Surrogate-model predictions

ML-predicted r2SCAN+rVV10 gives the Ni(111)–ZrSi2(001) interface (remark: this method has passed no lab check, and failed one on pairs that react) an interfacial cleavage energy of 3.97 J/m^2.
ML-predicted r2SCAN+rVV10 predicts that A15 W(110) on top of 2H delafossite AgAlO2(10-10) (remark: this method failed a lab check: work of separation) has a work of separation (WoS) of 2.48 J/m^2.
ML-predicted r2SCAN+rVV10 predicts that Pb(001) on MgF2(110) (rutile structure) (remark: this method failed a lab check: a work of adhesion's change between two substrates) has an interfacial cleavage energy of 0.32 J/m^2.
ML-predicted r2SCAN+rVV10 gives the V(110)–PtCoO2(11−20) interface (remark: this method has passed no lab check, and failed one on pairs that react) an interfacial cleavage energy of 4.65 J/m^2.
ML-predicted r2SCAN+rVV10 predicts that C49 HfGe2(010) on top of hexagonal LaCu2(10-11) has a work of separation (WoS) of 2.62 J/m^2.
ML-predicted r2SCAN+rVV10 gives the Au(001)–Sr-terminated SrZrO3(010) interface (remark: this method failed a lab check: a work of adhesion's change between two substrates) an interfacial cleavage energy of 0.91 J/m^2.
ML-predicted r2SCAN+rVV10 gives Pm-3m TiTc(100) on P6/mmm YGa2(10-11) a work of separation (WoS) of 3.38 J/m^2.
ML-predicted r2SCAN+rVV10 predicts that hexagonal Ti(10-10) on top of monoclinic In6S7(001) (remark: this method failed a lab check: work of separation) has a work of separation (WoS) of 3.45 J/m^2.
ML-predicted r2SCAN+rVV10 gives orthorhombic HfSi(110) on top of cubic Ge(100) (remark: this method failed a lab check: work of separation) a work of separation (WoS) of 1.81 J/m^2.
ML-predicted r2SCAN+rVV10 predicts that delafossite PtCoO2(11-20) on top of MAX-phase Ti2GaN(0001) has a work of separation (WoS) of 4.77 J/m^2.
ML-predicted r2SCAN+rVV10 predicts that Pnma GeSe(100) on P21/c Pb2O3(10-2) has a work of separation (WoS) of 0.77 J/m^2.
ML-predicted r2SCAN+rVV10 predicts that face-centered cubic Au(100) on top of hexagonal NbN(10-12) has a work of separation (WoS) of 3.87 J/m^2.
ML-predicted r2SCAN+rVV10 predicts that Pm-3m MgAg(110) on R-3m CdCl2(0001) (remark: this method failed a lab check: work of separation) has a work of separation (WoS) of 0.29 J/m^2.
ML-predicted r2SCAN+rVV10 predicts that anosovite-type Ta3N5(110) on top of monoclinic BiO2(100) has a work of separation (WoS) of 1.11 J/m^2.
ML-predicted r2SCAN+rVV10 gives cubic Nb3Sn(100) on top of orthorhombic LaGaO3(100) (remark: this method failed a lab check: work of separation) a work of separation (WoS) of 2.01 J/m^2.
ML-predicted r2SCAN+rVV10 predicts that cubic LaN(100) on top of ε-GaSe(0001) has a work of separation (WoS) of 0.48 J/m^2.
ML-predicted r2SCAN+rVV10 predicts that fcc Cu(111) on top of high-temperature BaGeO3(001) (remark: this method failed a lab check: work of separation) has a work of separation (WoS) of 0.7 J/m^2.
ML-predicted r2SCAN+rVV10 predicts that cubic HfRu(100) on top of tetragonal Ni2B(211) has a work of separation (WoS) of 5.08 J/m^2.
ML-predicted r2SCAN+rVV10 gives Pnma NiSi(001) on P63/mmc Co(10-11) a work of separation (WoS) of 3.84 J/m^2.
ML-predicted r2SCAN+rVV10 gives Pu2C3-type Y2C3(100) on top of PbFCl-type LaSF(101) (remark: this method failed a lab check: work of separation) a work of separation (WoS) of 1.55 J/m^2.
ML-predicted r2SCAN+rVV10 gives Im-3m Mo(110) on Pm-3m TiRu(110) a work of separation (WoS) of 6.05 J/m^2.
ML-predicted r2SCAN+rVV10 gives trigonal AlPO4(10-10) on top of orthorhombic BiVO4(010) a work of separation (WoS) of 0.91 J/m^2.
ML-predicted r2SCAN+rVV10 predicts that cubic Laves phase MgCu2(100) on top of tetragonal Ti5Si4(001) has a work of separation (WoS) of 3.38 J/m^2.
ML-predicted r2SCAN+rVV10 predicts that P6/mmm YbSi2(10-11) on I4/mmm Mn2Au(001) has a work of separation (WoS) of 2.5 J/m^2.
ML-predicted r2SCAN+rVV10 predicts that cubic CoSi2(111) on top of cubic Ir(111) has a work of separation (WoS) of 4.51 J/m^2.
ML-predicted r2SCAN+rVV10 gives P63/mmc Dy(0001) on C2/c Cu6Sn5(100) a work of separation (WoS) of 2.61 J/m^2.
ML-predicted r2SCAN+rVV10 predicts that monoclinic TaSe3(001) on top of tetragonal Nb5Si3(100) has a work of separation (WoS) of 2.37 J/m^2.
ML-predicted r2SCAN+rVV10 predicts that orthorhombic LaRh(111) on top of cubic Co2MnSi(110) has a work of separation (WoS) of 2.71 J/m^2.
ML-predicted r2SCAN+rVV10 predicts that tetragonal LaCuOSe(100) on top of rhombohedral KYS2(10-14) has a work of separation (WoS) of 1.02 J/m^2.
ML-predicted r2SCAN+rVV10 predicts that hexagonal InN(11-20) on top of cation-ordered rock-salt Li3NbO4(100) has a work of separation (WoS) of 0.83 J/m^2.
ML-predicted r2SCAN+rVV10 gives Fm-3m Rh(100) on F-43m BeSe(110) (remark: this method failed a lab check: work of separation) a work of separation (WoS) of 2 J/m^2.
ML-predicted r2SCAN+rVV10 gives TiSi2(010) [Cmcm] on top of hexagonal ZnO(10-10) (remark: this method failed a lab check: work of separation) a work of separation (WoS) of 2.21 J/m^2.